Estimates for ideal, clean interfaces

Crystal  Theory  Remark  Work of separation [J/m²]
Au(001) on LiF(001) (rock salt structure)  ML-predicted r²SCAN+rVV10  this method failed a lab check: a work of adhesion's change between two substrates  0.5
hexagonal Zr₅Si₃ (0001)/rhombohedral KTbS₂ (0001) interface  ML-predicted r²SCAN+rVV10  this method failed a lab check: work of separation  0.9
cubic ScAs (100)/orthorhombic Ca₂SnO₄ (010) interface  ML-predicted r²SCAN+rVV10  this method failed a lab check: work of separation  1.4
monoclinic Sr₂Ru₃O₁₀ (100)/cubic YH₂ (111) interface  ML-predicted r²SCAN+rVV10  -  3.3
cubic YPt₃ (111)/rhombohedral GaF₃ (0001) interface  ML-predicted r²SCAN+rVV10  this method failed a lab check: work of separation  2.7
hexagonal YGa₂ (112̄0)/tetragonal Ti₃Ge (110) interface  ML-predicted r²SCAN+rVV10  -  2.5
cubic InP (110)/orthorhombic SrZrO₃ (001) interface  ML-predicted r²SCAN+rVV10  -  1.3
cubic LaMg₃ (110)/orthorhombic MoO₃ (100) interface  ML-predicted r²SCAN+rVV10  this method failed a lab check: work of separation  4.2
P4/mmm TiAl(101) on R3m GeTe(11-20)  ML-predicted r²SCAN+rVV10  this method failed a lab check: work of separation  1.7
cubic MgAg (100)/rhombohedral PdCoO₂ (011̄2) interface  ML-predicted r²SCAN+rVV10  -  2.4
Pd (111) deposited on Sr-terminated SrHfO₃ (101)  ML-predicted r²SCAN+rVV10  this method failed a lab check: a work of adhesion's change between two substrates  1.2
hexagonal Ti₂GaC (0001)/cubic SiGe (110) interface  ML-predicted r²SCAN+rVV10  this method failed a lab check: work of separation  3.9
cubic Nb (100)/tetragonal AgAlSe₂ (101) interface  ML-predicted r²SCAN+rVV10  this method failed a lab check: work of separation  2.6
P-3m1 ZrTe2(0001) on P63/mmc Na3Sb(10-10)  ML-predicted r²SCAN+rVV10  this method failed a lab check: work of separation  0.4
Re(0001) on PbF2(111) (fluorite structure)  ML-predicted r²SCAN+rVV10  this method failed a lab check: a work of adhesion's change between two substrates  0.9
Ni(111) on ReB2(10−10) (rhenium diboride structure)  ML-predicted r²SCAN+rVV10  this method has passed no lab check, and failed one on pairs that react  4.8